Predictions of a model fitted to DFT for real and hypothetical materials.

Q: What does ML-r2SCAN meta-GGA give for amorphous Si26Ga17Se57 (remark: a learned potential made the glass)?
A: The εs is 9.1.